Predictions of a model fitted to DFT

ML-HSE predicts that Cu₂₄CrSc₂ (R3̄m) has a predicted band gap of 0.00 eV.

ML-HSE predicts that K₃HTe₂O₈ (C2/m) has a predicted band gap of 4.34 eV.